| Compound | Space group | Theory | Remark | Result |
|---|---|---|---|---|
| MoSi2(110)–monolayer MoSSe (S side down) interface | - | ML-r²SCAN+rVV10 with HSE06 band edges | this method failed a lab check | barrier height ΦBn 0.38 eV |
| Na3Ce3Cu6Br8Cl16 | No. 2 | ML-r²SCAN+U | - | conduction-band effective mass 13.2 m_e |